{"formula": "rhombohedral O₄SrY₂", "sg": "R-3m, #166", "xc": "ML-r²SCAN+rVV10 and r²SCAN", "electron polaron binding [meV]": 178}
{"formula": "monoclinic Cs₆Ge₂K₃Pa₃Pb₄Te₁₈", "sg": "Pc, #7", "xc": "ML-r²SCAN+rVV10", "density [g/cm³]": 5.68}
{"formula": "Cs3RbRe2O9", "sg": "P63/mmc", "xc": "ML-r2SCAN", "cohesive energy with spin-orbit coupling [eV/atom]": 4.90}
{"formula": "MgZr2Ti2N5", "sg": "P4mm", "xc": "ML-r2SCAN", "resistivity times mean free path along best axis [×10⁻¹⁶ Ω m²]": 10.4}
{"formula": "BaSn3Ga", "sg": "C2/m", "xc": "ML-r2SCAN", "reflectance (650 nm) [%]": 63.0}
{"formula": "orthorhombic Al₄IrSr", "sg": "Pmma, #51", "xc": "ML-r2SCAN", "remark": "probably metallic, and in good metals electrons carry most of the heat", "minimum lattice thermal conductivity [W/(m K)]": 0.85}
{"formula": "orthorhombic GaIrNd", "sg": "Pnma, #62", "xc": "ML-r2SCAN", "reflectance (450 nm) [%]": 51.0}
{"formula": "tetragonal Al₂S₄Zn", "sg": "I4/mcm, #140", "xc": "ML-r²SCAN+rVV10", "vibrational free energy (298 K) [meV/atom]": 14}
{"formula": "YGaSn", "sg": "P-62m", "xc": "ML-r2SCAN", "interband ε2 (5 eV)": 7.16}
{"formula": "SrPtGeO6", "sg": "P-31c", "xc": "ML-r2SCAN", "mean phonon frequency [cm-1]": 364}
{"formula": "tetragonal Co₂FePt₆ScY₂", "sg": "I4/mmm, #139", "xc": "ML-r2SCAN", "interband ε2 (1.25 eV)": 30.2}
{"formula": "orthorhombic Mn₂O₅Y", "sg": "Pbam, #55", "xc": "ML-r²SCAN+U", "estimated gap slope with log volume [eV]": -1.14}
{"formula": "trigonal N₅Sn₂Zr₆", "sg": "P-3m1, #164", "xc": "ML-r2SCAN", "states at Fermi level [per eV per atom]": 0.329}
{"formula": "R-3m NaScO2(0001) on Fm-3m CaF2(111)", "xc": "ML-r²SCAN+rVV10 with HSE06 band edges", "conduction offset (film less substrate) [eV]": 2.03}
{"formula": "orthorhombic Mn₃P", "sg": "Cmcm, #63", "xc": "ML-r2SCAN", "interband ε2 (0.5 eV)": 50}
{"formula": "trigonal SeTeW", "sg": "P-3m1, #164", "xc": "ML-r²SCAN+rVV10 shifted to the HSE06 gap", "onset of direct absorption at 10 per μm [eV]": 1.78}